Values estimated by a neural network for known or invented materials (not simulated directly):

With ML-r2SCAN+rVV10 with HSE06 band edges, we obtain for KBr (001) (rock salt structure) covered by V (110) a ΦBn of 1.10 eV.
Calculations on Na2O (110) (antifluorite structure) covered by La (001) with ML-r2SCAN+rVV10 with HSE06 band edges yield a ΦBn of -0.01 eV.
With ML-r2SCAN+rVV10 with HSE06 band edges, we obtain for In2O3 (01−12) (corundum structure) covered by V (110) a ΦBn of -0.67 eV.
With ML-r2SCAN+rVV10 with HSE06 band edges, we obtain for NaTaO3 (001) (orthorhombic perovskite structure) covered by Al (111) a ΦBn of -0.05 eV.
With ML-r2SCAN+rVV10 with HSE06 band edges, we obtain for Pt(001) on CuAlO2(01−12) (delafossite structure) a ΦBn of 2.23 eV.
With ML-r2SCAN+rVV10 with HSE06 band edges, we obtain for MgF2 (101) (rutile structure) covered by W (110) a ΦBn of 3.10 eV.
With ML-r2SCAN+rVV10 with HSE06 band edges, we obtain for AlF3 (10−10) (rhombohedral trifluoride structure) covered by Cu (001) a ΦBn of 2.31 eV.
Calculations on Zn(0001) on Ta2O5(100) (B-type pentoxide structure) with ML-r2SCAN+rVV10 with HSE06 band edges yield a ΦBn of 0.41 eV.
With ML-r2SCAN+rVV10 with HSE06 band edges, we obtain for ZnTiO3 (0001) (ilmenite structure) covered by CuZn (110) a ΦBn of 1.94 eV.
Calculations on LiTaO3 (10−10) (lithium niobate structure) covered by Sb (0001) with ML-r2SCAN+rVV10 with HSE06 band edges yield a ΦBn of 1.78 eV.
Calculations on La2SiO5 (100) (X1 oxyorthosilicate structure) covered by NiAl (110) with ML-r2SCAN+rVV10 with HSE06 band edges yield a ΦBn of 2.45 eV.
With ML-r2SCAN+rVV10 with HSE06 band edges, we obtain for ZnTiO3 (0001) (ilmenite structure) covered by Al (111) a ΦBn of 0.95 eV.
With ML-r2SCAN+rVV10 with HSE06 band edges, we obtain for LaScO3 (010) (orthorhombic perovskite structure) covered by Tl (0001) a ΦBn of 2.65 eV.
Calculations on ZrO2 (001) (baddeleyite structure) covered by Na (110) with ML-r2SCAN+rVV10 with HSE06 band edges yield a ΦBn of 0.55 eV.
With ML-r2SCAN+rVV10 with HSE06 band edges, we obtain for CaCO3 (10−14) (calcite structure) covered by Ru (0001) a ΦBn of 3.59 eV.
Calculations on ZnWO4 (010) (wolframite structure) covered by Al (111) with ML-r2SCAN+rVV10 with HSE06 band edges yield a ΦBn of 0.28 eV.